Approximate values from a learned model for materials that may not exist (not simulated directly).

| Formula | Symmetry | Case | Method | Result |
|---|---|---|---|---|
| BiNiSbO₆ | P4₂nm, No. 102 | at 300 K | ML-r2SCAN+U | lattice contribution to thermal conductivity in the isotopically pure limit 15.7 W/m-K |
| BaCr₂(P₂O₇)₂ | R3̄, No. 148 | at 300 K | ML-r2SCAN+U | lattice contribution to thermal conductivity in the isotopically pure limit 4.4 W/m-K |
| Ga2GeO5 | Imm2 | at 300 K | ML-r²SCAN | lattice contribution to thermal conductivity in the isotopically pure limit 16.8 W/m-K |
| RuSe₂ | C2/c, No. 15 | - | ML-r²SCAN | direction-averaged phonon thermal conductivity of the isotopically pure crystal at room temperature from the Boltzmann transport equation with r2SCAN 22.0 W/m-K |
| La₃AsS₆ | Cmc2₁, No. 36 | temperature: 300 | ML-r²SCAN | direction-averaged phonon thermal conductivity of the isotopically pure crystal at room temperature from the Boltzmann transport equation with r2SCAN 1.18 W/m-K |
| Ga₉H₂₄Au₃C₁₇O₄ | C2/c, No. 15 | at 300 K | ML-r2SCAN+rVV10 | lattice contribution to thermal conductivity in the isotopically pure limit 2.12 W/m-K |
| double perovskite Sr₂MgUO₆ | - | - | ML-r²SCAN | direction-averaged phonon thermal conductivity of the isotopically pure crystal at room temperature from the Boltzmann transport equation with r2SCAN 3.18 W/m-K |
| Fr₂TbDyS₄O₁₆ | P4̄m2, No. 115 | at 300 K | ML-r²SCAN | lattice contribution to thermal conductivity in the isotopically pure limit 1.13 W/m-K |
| Rb₆AlAs₃ | P2₁/m, No. 11 | at 300 K | ML-r²SCAN | lattice contribution to thermal conductivity in the isotopically pure limit 0.44 W/m-K |
| In₃SbS₄ | Pnma, No. 62 | at 300 K | ML-r2SCAN+rVV10 | lattice contribution to thermal conductivity in the isotopically pure limit 1.34 W/m-K |
| Sr₃ScBiSe₆ | C2/m, No. 12 | temperature: 300 | ML-r2SCAN+rVV10 | direction-averaged phonon thermal conductivity of the isotopically pure crystal at room temperature from the Boltzmann transport equation with r2SCAN 1.58 W/m-K |
| ordered In₀.₅Al₀.₅F₃ | P3̄1c, No. 163 | at 300 K | ML-r²SCAN | lattice contribution to thermal conductivity in the isotopically pure limit 6.0 W/m-K |
| Dy₆Be₂CdSe₁₂ | P1̄, No. 2 | - | ML-r2SCAN+rVV10 | direction-averaged phonon thermal conductivity of the isotopically pure crystal at room temperature from the Boltzmann transport equation with r2SCAN 0.96 W/m-K |
| RbLa2CuS4 | Cmcm | at 300 K | ML-r²SCAN | lattice contribution to thermal conductivity in the isotopically pure limit 2.07 W/m-K |
| YNb₂O₅N | I4₁/amd, No. 141 | - | ML-r2SCAN+rVV10 | direction-averaged phonon thermal conductivity of the isotopically pure crystal at room temperature from the Boltzmann transport equation with r2SCAN 3.7 W/m-K |
| Mg6MnZnO8 | P4/mmm | at 300 K | ML-r²SCAN | lattice contribution to thermal conductivity in the isotopically pure limit 21.3 W/m-K |
| CsTbZnSe₃ | Cmcm, No. 63 | at 300 K | ML-r2SCAN+rVV10 | lattice contribution to thermal conductivity in the isotopically pure limit 1.56 W/m-K |
| Ag₂MgSnO₄ | I4̄, No. 82 | at 300 K | ML-r2SCAN+rVV10 | lattice contribution to thermal conductivity in the isotopically pure limit 0.70 W/m-K |
| perovskite CaHfS₃ | - | temperature: 300 | ML-r2SCAN+rVV10 | direction-averaged phonon thermal conductivity of the isotopically pure crystal at room temperature from the Boltzmann transport equation with r2SCAN 2.63 W/m-K |
| Sr₃IrO₅ | P4/ncc, No. 130 | at 300 K | ML-r²SCAN | lattice contribution to thermal conductivity in the isotopically pure limit 1.88 W/m-K |
| LaMoO₄Cl | C2/m, No. 12 | at 300 K | ML-r²SCAN | lattice contribution to thermal conductivity in the isotopically pure limit 1.61 W/m-K |
| ZnGa₂Te₄ | I4̄, No. 82 | at 300 K | ML-r2SCAN+rVV10 | lattice contribution to thermal conductivity in the isotopically pure limit 5.9 W/m-K |
| InTaO4 | P2/c | - | ML-r²SCAN | direction-averaged phonon thermal conductivity of the isotopically pure crystal at room temperature from the Boltzmann transport equation with r2SCAN 12.3 W/m-K |
| CdTiO₃ | R3c, No. 161 | at 300 K | ML-r²SCAN | lattice contribution to thermal conductivity in the isotopically pure limit 5.1 W/m-K |
| Al2SnS4 | Cccm | at 300 K | ML-r²SCAN | lattice contribution to thermal conductivity in the isotopically pure limit 1.40 W/m-K |
| SrCaZn₂As₃ | C2/m, No. 12 | at 300 K | ML-r²SCAN | lattice contribution to thermal conductivity in the isotopically pure limit 2.50 W/m-K |
| BaCd₃S₄ | P2/c, No. 13 | temperature: 300 | ML-r2SCAN+rVV10 | direction-averaged phonon thermal conductivity of the isotopically pure crystal at room temperature from the Boltzmann transport equation with r2SCAN 0.86 W/m-K |
| In₂GeSe₅S₇ | P1, No. 1 | at 300 K | ML-r2SCAN+rVV10 | lattice contribution to thermal conductivity in the isotopically pure limit 1.06 W/m-K |
| Ga₂CO₄F₂ | Pnma, No. 62 | at 300 K | ML-r²SCAN | lattice contribution to thermal conductivity in the isotopically pure limit 5.7 W/m-K |
| SrPb₂Hf₂S₇ | Cm, No. 8 | at 300 K | ML-r²SCAN | lattice contribution to thermal conductivity in the isotopically pure limit 0.96 W/m-K |
| TlPu(SO₄)₂ | C2/m, No. 12 | at 300 K | ML-r²SCAN | lattice contribution to thermal conductivity in the isotopically pure limit 0.86 W/m-K |
| Be₂ScTaO₆ | Fm3̄m, No. 225 | temperature: 300 | ML-r²SCAN | direction-averaged phonon thermal conductivity of the isotopically pure crystal at room temperature from the Boltzmann transport equation with r2SCAN 15.4 W/m-K |